Li2AcGaS4 (I-42m, #121) / ML-r²SCAN / hole density of states mass: 0.98 m_e
Mg2Sc3AlSe4O4 (P4/mmm, #123) / ML-r2SCAN+rVV10 / hole density of states mass: 1.65 m_e
CsMn(NH3)6(ClO4)2Cl2 (R-3, #148) / ML-r2SCAN+rVV10 / hole density of states mass: 13.5 m_e
Na2UTl2CoCl10 (P-4, #81) / ML-r2SCAN+U+rVV10 / hole density of states mass: 11.3 m_e
Rb8Al20Cd8Te2O41 (Fmm2) / ML-r²SCAN / hole density of states mass: 6.2 m_e
Cs4K3Ag2As3N2 (Pm) / ML-r2SCAN+rVV10 / hole density of states mass: 3.17 m_e
In2W3O12 (P2_13, #198) / ML-r²SCAN / hole density of states mass: 21.5 m_e
C6H16PdPrF4N4 (C2/c, #15) / ML-r2SCAN+rVV10 / hole density of states mass: 12.5 m_e